Machine-learning estimates, not calculations

Interstitial titanium diffusion in bixbyite Y$_{2}$O$_{3}$ (neutral charge state) was studied in ML-estimated r²SCAN, where its migration barrier equals 1.52 eV.